1. single-layer WS2 in contact with Ta2Se: ML-r2SCAN+rVV10 with HSE06 band edges (remark: this method failed a lab check) electron Schottky barrier 0.25 eV
2. single-layer MoSSe (S side down) in contact with Sb(0001): ML-r2SCAN+rVV10 with HSE06 band edges (remark: this method failed a lab check) electron Schottky barrier 0.13 eV
3. monolayer BiOBr on Ti2CCl2: ML-r2SCAN+rVV10 with HSE06 band edges (remark: this method failed a lab check) electron Schottky barrier -0.09 eV
4. monolayer PdSe2 on NiSi2(111): ML-r2SCAN+rVV10 with HSE06 band edges (remark: this method failed a lab check) electron Schottky barrier 0.98 eV